# Output of a DFT surrogate for real and hypothetical materials

We ran ML-r²SCAN+rVV10 on the CuZn(110)/MoSi-terminated Mo₃Si(001) (A15 structure) interface (remark: this method failed a lab check) and found that its work of separation is 3.21 J/m². When the Na(110)/LaScO₃(100) (orthorhombic perovskite structure) interface is calculated with ML-r²SCAN+rVV10 (remark: this method failed a lab check), the work of separation is 0.64 J/m². We ran ML-r²SCAN+rVV10 on the Ir(001)/Al-terminated V₂AlC(0001) (211 MAX structure) interface (remark: this method failed a lab check) and found that its work of separation is 5.54 J/m². When NiAl(110) on LiCl(110) (rock salt structure) is calculated with ML-r²SCAN+rVV10 (remark: this method failed a lab check), the work of separation is 0.41 J/m².